- Pt3AsTe2 [Cmcm, orthorhombic], Pt and Te on each other's sites, charge: 0: ML-r²SCAN formation energy of a pair of neighbouring anti-site defects 2.09 eV
- Cs4SBr2 [I4_1/amd, tetragonal]: ML-GW (G₀W₀@r2SCAN) estimated electronic band gap 3.88 eV
- junction between Pb0.5Sr0.5ZrO3 and KTaO3, (001) orientation, at the in-plane lattice constant of SrTiO3: an ML model of a dielectric-dependent hybrid with spin–orbit coupling (remark: this method failed a lab check) ΔEc (KTaO3 relative to Sr0.5Pb0.5ZrO3) -1.42 eV
- SrSn(PO4)2 [C2/m, monoclinic]: ML-r²SCAN effective hole mass 2.41 m0
- NbVAl [C2/c]: ML-r²SCAN ΔEf -0.26 eV per atom
- IrSnSb(110) surface [F-43m, cubic]: ML-r²SCAN E_vac − EF 4.58 eV
- AgAl3As2Se2 [P-4m2], As on Se's site: ML-HSE (remark: further charges may be stable) acceptor ionization energy (0/-) 1.07 eV
- I-42d CaGeN2(001) on Fm-3m Ar(100): ML-r2SCAN+rVV10 (remark: this method failed a lab check) separation work 0.12 J/m2